Surrogate-model predictions

[surrogate HSE] 3C-SiC (space group F-43m), vacancy-mediated Fe diffusion on the Si sublattice, singly positive: migration barrier = 5.86 eV